Machine-learning estimates, not calculations

| formula | space group | system | functional | remark | result |
|---|---|---|---|---|---|
| monoclinic ZrO₂ | P2₁/c | complex of O-site S and Li at an interstitial site | estimated HSE | shallow levels aren't counted | acceptor ionization energy (0/−) 5 eV |
| m-HfO₂ | - | complex of O-site C and Hf-site Mn | ML-predicted HSE | shallow levels aren't counted | (5+/4+) CTL above the VBM 1.84 eV |